Properties predicted by machine learning for materials that may not exist (not first-principles results):

We ran ML-r²SCAN on Y2Cu4InGe3 in #115 and found that its spin polarization of the current is 10 %.
We ran ML-r²SCAN on LaCoCuSn2 in #119 and found that its spin polarization of the current is 48 %.
When Mo2Mn3Pd in #194 is calculated with ML-r²SCAN, the spin polarization of the current is 3 %.
When FeNi5Sr6 in #71 is calculated with ML-r²SCAN, the spin polarization of the current is 15 %.
We ran ML-r²SCAN on Li3MnBe2Bi2Rh3 in #160 and found that its spin polarization of the current is 18 %.
When Ti2CuB3 in Fmmm is calculated with ML-r²SCAN, the spin polarization of the current is 1 %.
We ran ML-r²SCAN on Sc2ZnIr5S9 in #191 and found that its spin polarization of the current is -2 %.
When SnNb2Fe9 in #166 is calculated with ML-r²SCAN, the spin polarization of the current is 27 %.